All results below come from a machine-learned surrogate that estimates what the named method would give; none is a calculation or measurement. Some random noise has been added.

The ML-estimated r2SCAN number for the film-substrate work of separation (including relaxation, with the impurity remaining on the surface where it is more stable) of an interface holding a sheet density of 6.5e14 F atoms per cm² between Ru(0001) and tetragonal zirconia-type HfO2(001) (remark: not checked against measurements) is about 2.0 J/m².
Q: What is the ML-estimated r2SCAN dopant segregation energy for an interstitial Ni atom in the interfacial region of Nb3Rh/Si(001) (remark: an idealized interface)? A: about -1.49 eV.
Next is the Cl_i defect at the buried interface of CoAl-covered Si(001) (remark: an idealized interface), where ML-estimated r2SCAN puts the energy of segregation (dopant at the optimal interface site minus dopant in the semiconductor) at -4.8 eV.
The ML-estimated r2SCAN number for the energy of segregation (dopant at the optimal interface site minus dopant in the semiconductor) of the Ni2In3/Si(001) interface with Zn on the Si sublattice (remark: an idealized interface) is about -1.5 eV.
Based on ML-estimated HSE06, the pairing energy (isolated neutral defects minus neutral pair, positive if bound) for the 1NN complex of Nb substituting for Ge with the N_O substitutional defect in quartz-type GeO2 is estimated at 3.7 eV.
The ML-estimated r2SCAN data give the bulk-to-interface segregation energy for the P_Si substitutional defect at an interface site in the Ga/Si(111) stack (remark: an idealized interface) as -0.67 eV.
Next is Sn on a host lattice site immediately neighbouring a substitutional vanadium atom in silicon (remark: all defects neutral), where ML-estimated HSE06 puts the pairwise binding energy at 0.6 eV.
For the nearest-neighbour configuration of substitutional Hf on the Si site and the Sc-on-Si substitution in SiGe (remark: all defects neutral), we find the ML-estimated HSE06 pairwise binding energy to be 0.24 eV.
The ML-estimated HSE06 data give the incremental binding energy (separate cluster and interstitial minus the combined complex, all neutral) for a vacant site bordered by four Si in substitutional positions in Ge (Fd-3m) with one Cl atom in an interstitial position attached as 2.91 eV.
When one Be atom in place of a host Ge atom at the interface that Ge(110) forms with ZrRh3 (relaxed from COD 1539035) (remark: an idealized interface) is treated with ML-estimated r2SCAN, the minimum segregation energy (interface minus semiconductor interior, at the most favourable site) is about -1.5 eV.
For the dopant-decorated vacancy NS3V in silicon (remark: all defects neutral), ML-estimated HSE06 gives the total vacancy-dopant binding energy as 10.8 eV.
Result for a layer of Ca(111) on a substrate of bixbyite-type Sc2O3(110) with an amount of Al equivalent to 1.55 ML sandwiched between them (remark: not checked against measurements), ML-estimated r2SCAN level, work of separation: about 1.49 J/m².
